# Predictions of a model fitted to DFT for real and hypothetical materials (not calculations)

[ML-r²SCAN] Hf2Mn2Ge2C (C2/m): worst-axis resistivity scaling figure of merit ρ0 × λ = 37 ×10⁻¹⁶ Ω m²